# Neural-network predictions for materials that may not exist (not calculations)

ZnAl2Te2Se2 (space group P1), at 300 K / ML-r2SCAN+rVV10 / κL 8.0 W m⁻¹ K⁻¹
yttrium lead oxide Y2Pb2O7 (space group P21/c), at 300 K / ML-r2SCAN meta-GGA / κL 2.35 W m⁻¹ K⁻¹